Surrogate-model predictions

[estimated HSE06] zinc blende gallium(III) arsenide, Nb incorporated on the Ga sublattice next to K in an interstitial position (remark: shallow levels aren't counted): (2+/+) double donor level above the valence band = 0.34 eV
[estimated r²SCAN] polar orthorhombic hafnia, Cd hopping between interstitial positions, q=+1: migration barrier = 1.44 eV
[surrogate HSE06] argutite (germania), P incorporated on the Ge sublattice next to Zn incorporated on the Ge sublattice: pair binding energy for (P_Ge-Zn_Ge)⁻ formed from P_Ge⁺ + Zn_Ge²⁻ (isolated defects minus complex) = 1.2 eV
[surrogate r²SCAN] tetragonal zirconium dioxide, Al hopping between interstitial positions, q=+3: migration barrier = 2.19 eV
[ML-predicted HSE06] wurtzite aluminum nitride [P6₃mc], Ni incorporated on the Al sublattice next to Cl in an interstitial position: pair binding energy for (Ni_Al-Clᵢ)⁺ formed from Ni_Al⁰ + Clᵢ⁺ (isolated defects minus complex) = 0.76 eV
[ML-predicted HSE06] alpha-quartz SiO2 [P3221], Cd on Si's site next to interstitial H: pair binding energy for (Cd_Si-Hᵢ)⁰ formed from Cd_Si⁻ + Hᵢ⁺ (isolated defects minus complex) = 2.3 eV
[ML-estimated HSE06] α-Al2O3 [R-3c], La on Al's site next to Ta on Al's site (remark: shallow levels aren't counted): (3+/2+) triple donor level above the valence band = 0.12 eV
[ML-HSE06] HfZrO₄ (HZO) [Pc], Cu incorporated on the Zr sublattice next to W incorporated on the Hf sublattice, ordered alloy structure (remark: shallow levels aren't counted): (4−/5−) transition level above the valence band = 5.3 eV
[surrogate r²SCAN] 4H-silicon carbide, W hopping between interstitial positions, q=+2: migration barrier = 2.61 eV
[surrogate HSE06] rutile SnO2 [P42/mnm], Ca on Sn's site next to Ge on Sn's site: pair binding energy for (Ca_Sn-Ge_Sn)²⁻ formed from Ca_Sn²⁻ + Ge_Sn⁰ (isolated defects minus complex) = 0.18 eV
[ML-predicted HSE06] CuAu-I ordered InGaAs₂, Al incorporated on the Ga sublattice next to an In vacancy, ordered alloy structure (remark: shallow levels aren't counted): acceptor ionization energy (0/−) = 0.13 eV
[ML-predicted HSE06] beta-gallium(III) oxide, C incorporated on the O sublattice next to Cu incorporated on the Ga sublattice (remark: shallow levels aren't counted): (3+/2+) triple donor level above the valence band = 2.37 eV
[ML-HSE06] wurtzite gallium(III) nitride, F incorporated on the N sublattice next to interstitial N: pair binding energy for neutral pair from neutral constituents (isolated defects minus complex) = 2.71 eV
[ML-estimated HSE06] beta-silicon nitride, Ga incorporated on the N sublattice next to Ti incorporated on the Si sublattice (remark: shallow levels aren't counted): (−/2−) double acceptor level above the valence band = 4.53 eV
[ML-HSE06] c-indium(III) oxide, Be incorporated on the In sublattice next to W incorporated on the In sublattice: pair binding energy for neutral pair from neutral constituents (isolated defects minus complex) = 2.91 eV
[ML-estimated HSE06] 2H-tungsten diselenide, Mo incorporated on the W sublattice next to Zr incorporated on the W sublattice (remark: shallow levels aren't counted): (−/2−) double acceptor level above the valence band = 0.59 eV